# ML estimates for materials that may not exist (not calculations)

When glassy Sb₀.₃₂Se₀.₃₇S₀.₃₁ is calculated with ML-r²SCAN (remark: a learned potential made the glass), the ε(0) is 21.5.
We ran ML-r²SCAN on triclinic Mg₇(HAsO₄)₄(AsO₄)₂ (P-1, triclinic) (remark: without LO-TO splitting) and found that its maximum zone-center phonon frequency (no LO-TO splitting) is 3303 cm-1.
We ran ML-r²SCAN on a-HfO₂ covered by crystalline YZrN₂, with 4.5 O/nm² at the interface (remark: a learned potential made the glass) and found that its unrelaxed interfacial separation energy per unit area is 4.68 J m-2.
When GeSi2Te6 (P-1) is calculated with ML-r2SCAN+rVV10, the estimated energy band gap is 0.57 eV.
We ran ML-HSE06 on triclinic Sm₂MnFe₆CuO₁₃ (P-1, triclinic) and found that its optical permittivity ε_opt is 5.44.
When tetragonal Ba₂Sr₂As₂O (I4/mmm, tetragonal) is calculated with ML-HSE06, the optical permittivity ε_opt is 6.88.
We ran ML-r²SCAN on orthorhombic KH₂Cl₃ (Pnma, orthorhombic) and found that its formation energy per atom is -1.17 eV/atom.
We ran ML-r2SCAN with HSE06 band edges on the O vacancy in orthorhombic TlHZrO₂ (Pnna, orthorhombic) (remark: further charges may be stable) and found that its trap level Et − Ev (0/−) is 2.67 eV.
When monoclinic BaMgIn₁₁ intermetallic (C2/m, monoclinic) is calculated with ML-r2SCAN+rVV10, the shear elastic modulus is 8.5 GPa.
When In(101) on YVO4(100) (zircon structure) is calculated with ML-r2SCAN+rVV10 with HSE06 band edges, the electron injection barrier is 0.22 eV.
We ran an ML model of a dielectric-dependent hybrid with spin–orbit coupling on AgTaₓNb₁₋ₓO₃ (x = 0.75)/La₀.₅Y₀.₅Al₀.₇₅Sc₀.₂₅O₃, (001) orientation, at the in-plane lattice constant of PbSnO₃ (remark: this method failed a lab check) and found that its band offset CBM(La₀.₅Y₀.₅Al₀.₇₅Sc₀.₂₅O₃) − CBM(AgTa₀.₇₅Nb₀.₂₅O₃) is 2.82 eV.
When α-In₂Se₃ monolayer (tetrahedral In down) supported on Pd (111) is calculated with ML-r2SCAN+rVV10, the unrelaxed separation energy per unit area is 1.19 J m-2.
We ran ML-r2SCANh on Be2SiON2 (P63mc) and found that its estimated energy band gap is 6.81 eV.
When rhombohedral BaTiO₃ (11-20) on a hexagonal MoTe₂ (0001) substrate is calculated with ML-r2SCAN+rVV10 with HSE06 band edges, the band offset VBM(BaTiO₃) − VBM(MoTe₂) is -2.01 eV.
We ran ML-r²SCAN on amorphous Si-Sc-Mg-O (cation ratio Si:Sc:Mg = 61:29:10) (remark: a learned potential made the glass) and found that its estimated bandgap energy with band tails included is 4.31 eV.
When LaScO₃/Ba₀.₅Ca₀.₅Sn₀.₇₅Ti₀.₂₅O₃, (001) orientation, at the in-plane lattice constant of SrTiO₃ is calculated with an ML model of a dielectric-dependent hybrid with spin–orbit coupling (remark: this method failed a lab check), the band offset VBM(LaScO₃) − VBM(Ba₀.₅Ca₀.₅Sn₀.₇₅Ti₀.₂₅O₃) is 0.66 eV.
When Zn₀.₉₃₇₅Cd₀.₀₆₂₅S₀.₃₇₅Se₀.₆₂₅/Si₁₋ₓGeₓ (x = 0.90625), (110) orientation, at the in-plane lattice constant of Ge is calculated with ML-HSE06 with spin–orbit coupling (remark: this method failed a lab check), the band offset CBM(Si₀.₀₉₃₇₅Ge₀.₉₀₆₂₅) − CBM(Zn₀.₉₃₇₅Cd₀.₀₆₂₅S₀.₃₇₅Se₀.₆₂₅) is 0.02 eV.
We ran ML-r2SCAN+U on monoclinic CrPdTeO₆ (C2, monoclinic) and found that its valence-band hole effective mass is 5.1 m0.
When Ge/Si₁₋ₓGeₓ (x = 0.1875), (001) orientation, at the in-plane lattice constant of Si₀.₆₈₇₅Ge₀.₃₁₂₅ is calculated with ML-HSE06 with spin–orbit coupling (remark: this method failed a lab check), the band offset VBM(Ge) − VBM(Si₀.₈₁₂₅Ge₀.₁₈₇₅) is 0.80 eV.
When cubic Rb₂S (110) on a trigonal CaMg₂Sb₂ (0001) substrate is calculated with ML-r2SCAN+rVV10 with HSE06 band edges, the band offset VBM(Rb₂S) − VBM(CaMg₂Sb₂) is -2.14 eV.
When h-BN monolayer supported on ZrTe₂ is calculated with ML-r2SCAN+rVV10 with HSE06 band edges (remark: this method failed a lab check), the electron injection barrier is 3.85 eV.
We ran ML-r2SCAN+rVV10 with HSE06 band edges on rhombohedral CaPtF₆ (01-12) on an orthorhombic P (010) substrate and found that its band offset VBM(CaPtF₆) − VBM(P) is -4.05 eV.
We ran ML-r²SCAN on amorphous Te57Ta43 oxide (remark: a learned potential made the glass) and found that its ε(0) is 21.8.
We ran ML-r²SCAN on a-Al₂O₃ covered by Au₃Ni, with 2 O/nm² at the interface (remark: a learned potential made the glass) and found that its unrelaxed interfacial separation energy per unit area is 1.50 J m-2.